{"compound": "Sr2NdCu2GaO7", "space_group": "Ima2", "method": "ML-r²SCAN", "B0 [GPa]": 125}
{"compound": "C15H9BrN2O", "space_group": "P-1", "method": "ML-r²SCAN+rVV10", "mh [mₑ]": 6.5}
{"compound": "FrK2TaSe4", "space_group": "I-42m", "method": "ML-r²SCAN+rVV10", "CBM effective mass [mₑ]": 1.08}
{"compound": "ZnPd3", "space_group": "Pm-3m", "method": "ML-PBEsol", "intrinsic resistivity at 300 K [uOhm cm]": 13.4}
{"compound": "AgGaSSe", "space_group": "Pbcm", "system": "silver diffusion via vacancies, ion charge: 1, path: the easiest", "method": "ML-HSE06 on a learned potential's paths", "diffusion barrier [eV]": 0.31}
{"compound": "TiCu2Al/α-Ga2O3 (0001) stack", "method": "ML-r²SCAN with HSE06 band edges", "remark": "this method failed a lab check", "Schottky barrier to the conduction band [eV]": 0.16}
{"compound": "Fe8PdGa7S8O48", "space_group": "C2", "method": "ML-r²SCAN", "modulus of rigidity [GPa]": 59}
{"compound": "a-Ta2O5-Al2O3-SiO2-HfO2 (molar ratio 42.3:20.3:21.1:16.3)", "method": "ML-r²SCAN with HSE06's shift", "remark": "a learned potential made the glass; this method failed a lab check", "estimated optical band gap (Tauc) [eV]": 4.90}